CaCo2O4 (Pnma), C on O's site, in the growth that favours it most by ML-r²SCAN with HSE06 band edges (remark: further charges may be stable) -> formation energy ΔE_f with the Fermi level at the center of the bandgap 6.19 eV
Pb4ZrSn3O12 (Pm), lead on the zirconium site (Pb_{Zr}), under the most favorable growth conditions for the defect by ML-r²SCAN with HSE06 band edges (remark: further charges may be stable) -> formation energy ΔE_f with the Fermi level at the center of the bandgap 0.82 eV
SrSc2B2S7 (Pnma), strontium on the scandium site (Sr_{Sc}), under the most favorable growth conditions for the defect by ML-r²SCAN with HSE06 band edges (remark: further charges may be stable) -> formation energy ΔE_f with the Fermi level at the center of the bandgap 0.85 eV
La2ZnTiO6 (P21/c), interstitial H, in the growth that favours it most by ML-r²SCAN with HSE06 band edges (remark: further charges may be stable) -> formation energy ΔE_f with the Fermi level at the center of the bandgap 1.02 eV
iron dioxide (FeO2) (P-3m1), substitutional manganese impurity at the iron site (Mn_{Fe}) by an ML model of the study of a defect (r²SCAN+rVV10, against HSE06's band edges) (remark: further charges may be stable) -> ΔH_f of the defect at E_F = E_VBM + E_g/2 in its most favorable growth limit 0.09 eV
SrTi(PO4)2 (C2/m), strontium vacancy (V_{Sr}), under the most favorable growth conditions for the defect by ML-r²SCAN with HSE06 band edges (remark: further charges may be stable) -> formation energy ΔE_f with the Fermi level at the center of the bandgap 2.26 eV
TlCu2O2 (Pbcm), copper vacancy (V_{Cu}), under the most favorable growth conditions for the defect by ML-r²SCAN with HSE06 band edges (remark: further charges may be stable) -> formation energy ΔE_f with the Fermi level at the center of the bandgap 0.92 eV
FePS (P21/c), substitutional fluorine impurity at the sulfur site (F_{S}), under the most favorable growth conditions for the defect by ML-r²SCAN with HSE06 band edges (remark: further charges may be stable) -> formation energy ΔE_f with the Fermi level at the center of the bandgap 2.48 eV
Zr2V2SnO8 (P3121), aluminum interstitial defect (Al_{i}) by an ML model of the study of a defect (r²SCAN, against HSE06's band edges) (remark: further charges may be stable) -> ΔH_f of the defect at E_F = E_VBM + E_g/2 in its most favorable growth limit 3.87 eV
Zn2S3 (P21), sulfur on the zinc site (S_{Zn}), under the most favorable growth conditions for the defect by ML-r²SCAN with HSE06 band edges (remark: further charges may be stable) -> formation energy ΔE_f with the Fermi level at the center of the bandgap 1.50 eV
KAgS (Pnma), silver vacancy (V_{Ag}), under the most favorable growth conditions for the defect by ML-r²SCAN+rVV10 with HSE06 band edges (remark: further charges may be stable) -> formation energy ΔE_f with the Fermi level at the center of the bandgap 0.62 eV
Al3Si2As3 (Pmc21), substitutional zirconium impurity at the aluminum site (Zr_{Al}) by an ML model of the study of a defect (r²SCAN, against HSE06's band edges) (remark: further charges may be stable) -> ΔH_f of the defect at E_F = E_VBM + E_g/2 in its most favorable growth limit 2.33 eV
Sr2GaAlSe5 (Cmc21), substitutional iron impurity at the gallium site (Fe_{Ga}), under the most favorable growth conditions for the defect by ML-r²SCAN+rVV10 with HSE06 band edges (remark: further charges may be stable) -> formation energy ΔE_f with the Fermi level at the center of the bandgap 0.30 eV
Hg3Se2H2 (I213), Hg on Se's site, in the growth that favours it most by ML-r²SCAN+rVV10 with HSE06 band edges (remark: further charges may be stable) -> formation energy ΔE_f with the Fermi level at the center of the bandgap 0.38 eV
Ag2GeTe2S (Cmc21), boron interstitial defect (B_{i}) by an ML model of the study of a defect (r²SCAN+rVV10, against HSE06's band edges) (remark: further charges may be stable) -> ΔH_f of the defect at E_F = E_VBM + E_g/2 in its most favorable growth limit 2.31 eV
Ag4CdSi2S7 (Cc), interstitial H, in the growth that favours it most by ML-r²SCAN with HSE06 band edges (remark: further charges may be stable) -> formation energy ΔE_f with the Fermi level at the center of the bandgap 1.42 eV
Na2Ge3P3 (C2/m), substitutional carbon impurity at the phosphorus site (C_{P}), under the most favorable growth conditions for the defect by ML-r²SCAN with HSE06 band edges (remark: further charges may be stable) -> formation energy ΔE_f with the Fermi level at the center of the bandgap 2.10 eV
YCuS2 (Pnma), substitutional thulium impurity at the yttrium site (Tm_{Y}), under the most favorable growth conditions for the defect by ML-r²SCAN with HSE06 band edges (remark: further charges may be stable) -> formation energy ΔE_f with the Fermi level at the center of the bandgap 0.09 eV
LiCuFeSnS4 (Cmc21), substitutional chromium impurity at the lithium site (Cr_{Li}) by an ML model of the study of a defect (r²SCAN+rVV10, against HSE06's band edges) (remark: further charges may be stable) -> ΔH_f of the defect at E_F = E_VBM + E_g/2 in its most favorable growth limit 1.40 eV
CdZn3Se4 (P-43m), Zn on Cd's site, in the growth that favours it most by ML-r²SCAN+rVV10 with HSE06 band edges (remark: further charges may be stable) -> formation energy ΔE_f with the Fermi level at the center of the bandgap -0.08 eV
Sn2GeS3 (Pnma), substitutional promethium impurity at the tin site (Pm_{Sn}), under the most favorable growth conditions for the defect by ML-r²SCAN+rVV10 with HSE06 band edges (remark: further charges may be stable) -> formation energy ΔE_f with the Fermi level at the center of the bandgap 0.98 eV
CaZrO3 (Pnma), interstitial H by an ML model of the study of a defect (r²SCAN, against HSE06's band edges, with one trapped carrier's self-interaction removed) (remark: further charges may be stable) -> ΔH_f of the defect at E_F = E_VBM + E_g/2 in its most favorable growth limit 0.74 eV
Pm29CdN29S (P4/m), substitutional sodium impurity at the cadmium site (Na_{Cd}) by an ML model of the study of a defect (r²SCAN, against HSE06's band edges, with one trapped carrier's self-interaction removed) (remark: further charges may be stable) -> ΔH_f of the defect at E_F = E_VBM + E_g/2 in its most favorable growth limit 0.58 eV
Hf2N2S (Immm), substitutional aluminum impurity at the hafnium site (Al_{Hf}), under the most favorable growth conditions for the defect by ML-r²SCAN with HSE06 band edges (remark: further charges may be stable) -> formation energy ΔE_f with the Fermi level at the center of the bandgap 1.51 eV